Output of a DFT surrogate for materials that may not exist (not first-principles results).

Q: What does ML-HSE06+SOC give for the junction between Cd₀.₅₆₂₅Zn₀.₄₃₇₅Se and Hg₀.₁₈₇₅Cd₀.₆₈₇₅Mg₀.₁₂₅S₀.₈₇₅Se₀.₁₂₅ on Zn₀.₀₆₂₅Cd₀.₅₆₂₅Mg₀.₃₇₅Se(001) (remark: this method failed a lab check)?
A: The hole barrier from the first layer into the second is 0.35 eV.

Q: What does ML-HSE06+SOC give for the junction between In₀.₇₅Ga₀.₂₅As₀.₈₁₂₅Sb₀.₁₈₇₅ and Ge₀.₆₈₇₅Si₀.₃₁₂₅ on Al₀.₅Ga₀.₅As₀.₂₅Sb₀.₇₅(001) (remark: this method failed a lab check)?
A: The hole barrier from the first layer into the second is -0.32 eV.

Task: estimate the ML-HSE06+SOC result for the junction between Ge₀.₁₂₅Si₀.₈₇₅ and Sn₀.₁₂₅Si₀.₈₇₅ on Si₀.₅Ge₀.₅(001) (remark: this method failed a lab check).
Answer: hole barrier from the first layer into the second -0.17 eV

Q: What does ML-HSE06+SOC give for the junction between Cd₀.₃₇₅Hg₀.₆₂₅S and In₀.₇₅Ga₀.₂₅As₀.₈₇₅P₀.₁₂₅ on InP(110) (remark: this method failed a lab check)?
A: The hole barrier from the first layer into the second is -0.78 eV.

Task: estimate the ML-HSE06+SOC result for the junction between Ga₀.₃₁₂₅In₀.₆₈₇₅As and Al₀.₅Ga₀.₅As₀.₇₅Sb₀.₂₅ on InP(001) (remark: this method failed a lab check).
Answer: hole barrier from the first layer into the second -0.02 eV

Task: estimate the ML-HSE06+SOC result for In0.5Al0.5Sb/In0.5Al0.5As0.25Sb0.75 on CdTe(001) (remark: this method failed a lab check).
Answer: hole barrier from the first layer into the second 0.01 eV

Q: What does ML-HSE06+SOC give for the junction between Sn₀.₁₂₅Si₀.₈₇₅ and Si₀.₄₀₆₂₅Ge₀.₅Sn₀.₀₉₃₇₅ on Sn₀.₂₅Ge₀.₇₅(001) (remark: this method failed a lab check)?
A: The hole barrier from the first layer into the second is -0.19 eV.

Task: estimate the ML-HSE06+SOC result for the junction between AlAs and In₀.₅₆₂₅Al₀.₀₆₂₅Ga₀.₃₇₅As on GaSb(110) (remark: this method failed a lab check).
Answer: hole barrier from the first layer into the second -0.31 eV

Task: estimate the ML-HSE06+SOC result for the junction between GaP and In₀.₃₁₂₅Al₀.₁₈₇₅Ga₀.₅P on Zn₀.₉₃₇₅Cd₀.₀₆₂₅S(110) (remark: this method failed a lab check).
Answer: hole barrier from the first layer into the second -0.09 eV

Q: What does ML-HSE06+SOC give for the junction between In₀.₃₁₂₅Al₀.₃₁₂₅Ga₀.₃₇₅N and Al₀.₈₇₅In₀.₁₂₅N on GaN(0001) (remark: this method failed a lab check)?
A: The hole barrier from the first layer into the second is 0.55 eV.

Task: estimate the ML-HSE06+SOC result for the junction between Ga₀.₂₅In₀.₇₅As and InSb₀.₂₅As₀.₇₅ on In₀.₇₅Ga₀.₂₅As(001) (remark: this method failed a lab check).
Answer: hole barrier from the first layer into the second -0.39 eV

Task: estimate the ML-HSE06+SOC result for the junction between Ga₀.₁₂₅In₀.₈₇₅As and GaSb₀.₈₁₂₅As₀.₁₈₇₅ on InAs₀.₆₈₇₅P₀.₃₁₂₅(001) (remark: this method failed a lab check).
Answer: hole barrier from the first layer into the second -0.52 eV

Task: estimate the ML-HSE06+SOC result for the junction between Ga₀.₆₈₇₅In₀.₃₁₂₅As and In₀.₀₆₂₅Al₀.₉₃₇₅As₀.₅Sb₀.₅ on In₀.₃₇₅Ga₀.₆₂₅As(001) (remark: this method failed a lab check).
Answer: hole barrier from the first layer into the second -0.07 eV

Q: What does ML-HSE06+SOC give for the junction between CdTe₀.₁₂₅S₀.₈₇₅ and Al₀.₁₂₅In₀.₈₇₅As on InP(001) (remark: this method failed a lab check)?
A: The hole barrier from the first layer into the second is -0.95 eV.

Q: What does ML-HSE06+SOC give for Al0.5Ga0.5As/Hg0.25Mg0.75S on GaAs0.5P0.5(001) (remark: this method failed a lab check)?
A: The hole barrier from the first layer into the second is 1.62 eV.

Q: What does ML-HSE06+SOC give for the junction between InAs and In₀.₁₈₇₅Al₀.₇₅Ga₀.₀₆₂₅As₀.₆₂₅Sb₀.₃₇₅ on GaAs(001) (remark: this method failed a lab check)?
A: The hole barrier from the first layer into the second is 0.03 eV.